Estimates, from a fitted model

# ML-estimated forbidden gap [eV]; ML-estimated Young's modulus [GPa]; ML-estimated formation enthalpy [eV/atom]
Ge0.1Pb0.9Se0.53S0.47, 0.39 63 -0.48
Bi0.04S0.06Pb0.931Sr0.049Se0.98, 0.37 63 -0.55
Li2Al0.8Ga1.2SiSe6, 3.19 47.0 -0.99
Pt0.99Rh0.01As2, 0.55 234 -0.61
Y1.95Lu0.05O3, 5.68 177 -3.95
Ru0.25I0.75S, 1.48 21.2 -0.16
Cu0.12Zn0.88Cr2Se4, 1.23 82 -0.75
BeSr2As2, 1.42 74 -1.02
K2Zn0.96Mg0.04Te2, 2.91 22.7 -1.01
NaGdSnO4, 4.55 146 -2.66
IrHoN4, 1.56 271 -0.44
SrZrV2O8, 2.91 92 -2.96
CaNaAuGeS4, 2.51 38.4 -1.05
Cs0.1Rb0.9SnI3, 1.56 17.8 -0.99
BaCaMgAs2, 1.41 71 -1.22
Ag2Y2SiS6, 2.74 71 -1.37
LiTa3(NO3)4, 3.52 58 -1.50
Na0.8In0.93Sn0.07Se2, 2.45 39.8 -0.89
Ba4Ta2(Se2S7)3, 1.94 30.3 -0.91
PrLuCu2O8, 1.42 135 -1.90
Tl1.9Na0.1In2SeS3, 2.27 39.0 -0.63
Tb0.96Nd0.04N, 1.44 264 -1.82
BaK2Se2 [Pnma], 3.23 30.6 -1.74
Sr2ZnAg2(SO)2, 2.28 98 -1.66